Surrogate-model predictions

Compound  Theory  Remark  Work of separation [J/m2]
Ni3N(0001)/LiBr(100) interface  estimated r2SCAN+rVV10  this method failed a lab check: work of separation  0.7
LuRh2(110)/CuGaS2(110) interface  estimated r2SCAN+rVV10  this method failed a lab check: work of separation  2.08
Fd-3m Ge(110) on Immm Sr2PdO3(001)  estimated r2SCAN+rVV10  -  0.59
Fm-3m Cs2ZrCl6(111) on R-3m Ge4As2Te7(0001)  estimated r2SCAN+rVV10  -  0.23
HfB12(100)/Ru(10-10) interface  estimated r2SCAN+rVV10  -  5.04
P-3m1 ZrTe2(0001) on Pnma BaCu2Se2(101)  estimated r2SCAN+rVV10  this method failed a lab check: work of separation  0.43
V3B4(110)/V(100) interface  estimated r2SCAN+rVV10  -  5.1
LiZn(100)/TbPO4(110) interface  estimated r2SCAN+rVV10  this method failed a lab check: work of separation  0.98